# Learned estimates of DFT results (not simulated directly)

trigonal MgBr₂(0001) on top of trigonal CaMg₂N₂(0001) by ML-r²SCAN+rVV10 (remark: this method failed a lab check) -> separation work 0.24 J/m2
orthorhombic Ru₂Si(100) on top of trigonal CaMg₂As₂(0001) by ML-r²SCAN+rVV10 (remark: this method failed a lab check) -> separation work 2.63 J/m2